| formula | functional | remark | Schottky barrier Φn [eV] |
|---|---|---|---|
| Cu2ZnSnS4(100) contacted by NiSi2(110) | ML-r2SCAN+rVV10 with HSE06 band edges | this method failed a lab check | 0.51 |
| NaI(110) contacted by TaO2(100) | ML-r2SCAN+rVV10 with HSE06 band edges | this method failed a lab check | 1.51 |